Surrogate-model predictions

When the La_Hf–O_i center in m-hafnium(IV) oxide is calculated with surrogate hybrid DFT (HSE06), the pairing energy (positive means attraction) for (La_Hf–O_i)′′′ from La_Hf′ + O_i′′ is 0.17 eV.

We ran ML-predicted hybrid DFT (HSE06) on the La_Zn–Ti_Zn center in B4 zinc monoxide and found that its pairing energy (positive means attraction) for neutral defects is -0.37 eV.

When the In_Si–Si_C center in 4H-carborundum is calculated with ML-hybrid DFT (HSE06) (remark: shallow levels aren't counted), the (3+/1+) transition level below the conduction band is 2.92 eV.

We ran estimated hybrid DFT (HSE06) on the Cu_La–C_i center in hexagonal lanthanum sesquioxide (remark: shallow levels aren't counted) and found that its (3+/2+) triple donor level below the conduction band is 4.27 eV.